Calculated results with some random noise added

approximate HSE run on In2O3 (Ia-3), Ge migration by the interstitial mechanism, bixbyite, charge +2 finished: E_mig for 3D diffusion = 0.62 eV
approximate HSE run on MgO (magnesium oxide), Al substitutional on Mg paired with a Ga substitutional on Mg finished: binding energy E_b (positive means attraction) for neutral pair from neutral constituents = 0.84 eV
approximate HSE run on α-quartz germanium dioxide, N substitutional on O finished: (0/-) defect level below the bottom of the conduction band = 2.1 eV
approximate HSE run on diamond cubic Si (Fd-3m), Se on Si's site next to interstitial O finished: binding energy E_b (positive means attraction) for Se_{Si} (q = +2) + O_{i} (q = 0) ⇌ (Se_{Si}-O_{i}) (q = +2) = 0.27 eV
approximate HSE run on monoclinic zirconia (P21/c, No. 14), Ta substitutional on Zr paired with an O interstitial finished: binding energy E_b (positive means attraction) for Fermi level at the host's own trapped hole's level = -1.23 eV
approximate HSE run on wurtzite AlN (P63mc), Si on Al's site next to Ti on Al's site finished: (+/0) defect level below the bottom of the conduction band = 1.63 eV
approximate HSE run on 2H-molybdenum disulfide, W substitutional on Mo paired with a vacancy on the S sublattice finished: (0/-) defect level above the top of the valence band = 0.28 eV
approximate HSE run on monoclinic HfO2 (P21/c), Sr on Hf's site (remark: the host may rearrange around Sr_Hf(0)) finished: (0/2-) defect level above the top of the valence band = 1.33 eV
approximate HSE run on GaN (gallium nitride), Zn substitutional on Ga paired with interstitial F (remark: Zn_Ga–F_i(+1) can rearrange into a lower defect; Zn_Ga–F_i can rearrange into a lower defect) finished: (+/0) defect level above the top of the valence band = 0.19 eV
approximate r²SCAN run on BN (boron nitride) (P63/mmc, No. 194), Mo_{i} migration, hexagonal, +2 charge state, unpaired electrons: 2 finished: barrier to migration along the (0 0 1) plane = 1.56 eV
approximate HSE run on CuAu-I ordered InGaAs2 (P-4m2), Sn on In's site next to a vacancy of As, an ordered alloy finished: (2+/0) defect level above the top of the valence band = -0.07 eV
approximate HSE run on sinoite (disilicon dinitride oxide), B substitutional on Si paired with a C substitutional on N (remark: B_Si–C_N can rearrange into a lower defect) finished: binding energy E_b (positive means attraction) for neutral pair from neutral constituents = 0.9 eV
approximate HSE run on 4H-silicon carbide, B substitutional on C paired with interstitial O finished: binding energy E_b (positive means attraction) for B_{C} (q = -1) + O_{i} (q = 0) ⇌ (B_{C}-O_{i}) (q = -1) = 0.42 eV
approximate HSE run on cubic Y2O3 (Ia-3), Zr on Y's site next to interstitial O finished: binding energy E_b (positive means attraction) for neutral pair from neutral constituents = 3.12 eV
approximate HSE run on beta-silicon nitride (P63/m, No. 176), B substitutional on Si paired with a Ge substitutional on Si (remark: some electrons of B_Si–Ge_Si(-3) may be the host's own) finished: binding energy E_b (positive means attraction) for B_{Si} (q = -1) + Ge_{Si} (q = -2) ⇌ (B_{Si}-Ge_{Si}) (q = -3) = -0.55 eV
approximate HSE run on HfZrO4 (Pc), Sr on Hf's site next to Ti on Hf's site, an ordered alloy finished: binding energy E_b (positive means attraction) for Sr_{Hf} (q = -2) + Ti_{Hf} (q = -1) ⇌ (Sr_{Hf}-Ti_{Hf}) (q = -3) = -0.29 eV
approximate HSE run on zinc blende ZnS, Ag substitutional on Zn finished: (0/-) defect level below the bottom of the conduction band = 2.92 eV
approximate HSE run on monoclinic gallium oxide, Li substitutional on Ga paired with interstitial H finished: (0/-) defect level above the top of the valence band = 1.21 eV
approximate r²SCAN run on SnO2 (tin dioxide) (P42/mnm, No. 136), Pt_{i} migration, rutile, +2 charge state finished: migration barrier along [0 0 1] = 0.95 eV
approximate HSE run on InP (indium phosphide), O substitutional on P paired with a P-on-In antisite defect finished: (3+/+) defect level above the top of the valence band = 0.09 eV
approximate HSE run on cubic scandium oxide (Ia-3, No. 206), Si substitutional on Sc paired with a vacancy on the Sc sublattice (remark: the host may rearrange around Si_Sc–v_Sc(+2); the host may rearrange around v_Sc(+1)) finished: binding energy E_b (positive means attraction) for Si_{Sc} (q = +1) + V_{Sc} (q = +1) ⇌ (Si_{Sc}-V_{Sc}) (q = +2) = 1.08 eV
approximate HSE run on LaAlO3 (lanthanum aluminate) (R-3c, No. 167), Ta_{i} migration, rhombohedral, +5 charge state (remark: In r2SCAN a form with the displaced host atom further from the guest, or the host further rearranged, lies up to 0.7 eV below the lowest compact form) finished: E_mig for 3D diffusion = 4.36 eV
approximate r²SCAN run on ZnSe (F-43m), Mg migration by the interstitial mechanism, zinc-blende, charge +2 finished: E_mig for 3D diffusion = 0.12 eV
approximate HSE run on α-alumina (R-3c, No. 167), C substitutional on Al paired with interstitial H finished: binding energy E_b (positive means attraction) for C_{Al} (q = -1) + H_{i} (q = +1) ⇌ (C_{Al}-H_{i}) (q = 0) = 3.97 eV
approximate r²SCAN run on GaSb (gallium antimonide), Pd_{i} migration, neutral finished: E_mig for 3D diffusion = 0.25 eV
approximate HSE run on hexagonal lanthanum oxide (P-3m1, No. 164), C substitutional on O finished: (-/2-) defect level above the top of the valence band = 4.07 eV
approximate HSE run on Ge (germanium), diffusion of the Sb_{Ge}-V_{Ge} complex, -2 charge state, unpaired electrons: 1 (remark: At the lowest form or the saddle a carrier is only weakly bound, and spreads over much of the supercell; The program warned of excitonic_instability at the lowest form or on the highest hop, so an electronic state may not be the lowest) finished: E_mig for 3D diffusion = 0.51 eV
approximate HSE run on wurtzite ZnO (P63mc), Sn on Zn's site next to a vacancy of O (remark: Sn_Zn–v_O(+4) may not be converged) finished: (4+/2+) defect level above the top of the valence band = 0.18 eV
approximate HSE run on alpha-quartz silica (P3221, No. 154), Mg substitutional on Si paired with a Mg substitutional on Si (remark: Mg_Si–Mg_Si can rearrange into a lower defect; the host may rearrange around Mg_Si(0)) finished: binding energy E_b (positive means attraction) for Mg_{Si} (q = -1) + Mg_{Si} (q = 0) ⇌ (Mg_{Si}-Mg_{Si}) (q = -1) = 3.66 eV
approximate r²SCAN run on NiSi (nickel monosilicide) (Pnma, No. 62), diffusion of the Cu_{Ni}-V_{Ni} complex, orthorhombic finished: migration barrier along [0 1 0] = 3.03 eV
approximate HSE run on zinc blende Si0.5Ge0.5, B substitutional on Si paired with a B substitutional on Si, ordered arrangement of the alloy atoms (remark: B_Si–B_Si(-2) can rearrange into a lower defect; B_Si(-1) can rearrange into a lower defect) finished: binding energy E_b (positive means attraction) for Fermi level in the middle of the gap = -0.09 eV
approximate HSE run on C (carbon) (Fd-3m, No. 227), B at a substitutional site paired with Mg at a substitutional site finished: binding energy E_b (positive means attraction) for Fermi level at the valence band maximum = 3.09 eV